## VNi$_3$ contact on AlGaN$_2$(0001)
ML-r2SCAN with HSE06 band edges results
remark: this method failed a lab check
Φ$_{Bp}$: 2.38 eV

## YIn$_3$ contact on O-terminated diamond(111)
ML-r2SCAN with HSE06 band edges results
remark: this method failed a lab check
Φ$_{Bp}$: 1.17 eV

## PtSn contact on silicon(001), with H segregated at the interface
ML-r2SCAN with HSE06 band edges results
remark: this method failed a lab check
Φ$_{Bp}$: 0.44 eV

## ScSn$_2$ contact on 6H-SiC(0001)
ML-r2SCAN with HSE06 band edges results
remark: this method failed a lab check
Φ$_{Bp}$: 2.01 eV